ML estimates.

Q: What does ML-r2SCAN+rVV10 and PBEsol+U give for ZnMnIn4Se8 in Cm?
A: The largest ωLO among the polar modes is 251 cm⁻¹.

Q: What does ML-r2SCAN meta-GGA give for Cr2Li2O7 in P-1, no. 2?
A: The largest ωLO among the polar modes is 1096 cm⁻¹.

Q: What does ML-r2SCAN and r2SCAN+rVV10 give for AgSbSnTe3 in P21/m, no. 11?
A: The largest ωLO among the polar modes is 156 cm⁻¹.

Task: estimate the ML-r2SCAN and HSE06 result for Be2O5S in C2/m, no. 12.
Answer: largest ωLO among the polar modes 1380 cm⁻¹

Task: estimate the ML-r2SCAN and r2SCAN+rVV10 result for As2Ge in Pnma, no. 62.
Answer: largest ωLO among the polar modes 300 cm⁻¹

Task: estimate the ML-r2SCAN+rVV10 and r2SCAN result for BeS4Sr3 in Pmn21, no. 31.
Answer: largest ωLO among the polar modes 539 cm⁻¹

Task: estimate the ML-r2SCAN and HSE06 result for Ca4MnO5 in I4/m, no. 87.
Answer: largest ωLO among the polar modes 571 cm⁻¹

Task: estimate the ML-r2SCAN+U and HSE06 result for CsNaTlNiF7 in P-3m1.
Answer: largest ωLO among the polar modes 501 cm⁻¹